Formula & Space group & Functional & Birefringence Δn at 589 nm \\
\hline
TiAlCrF6 & C2 & ML-r2SCAN+U shifted to the HSE06 gap & 0.04 \\